Ba₄GeN₄ (C2/c) by ML-DFT (r2SCAN) (remark: without LO-TO splitting) → highest optical phonon frequency at Γ 629 cm-1
KCsAs (R3̄m) by ML-DFT (r2SCAN) (remark: without LO-TO splitting) → highest optical phonon frequency at Γ 195 cm-1
ordered ErI₁.₈Br₁.₂ (P3̄1m) by ML-r2SCAN+rVV10 (remark: without LO-TO splitting) → highest optical phonon frequency at Γ 198 cm-1
Ga₂InPmB₂O₉ (P2₁) by ML-DFT (r2SCAN) (remark: without LO-TO splitting) → highest optical phonon frequency at Γ 1246 cm-1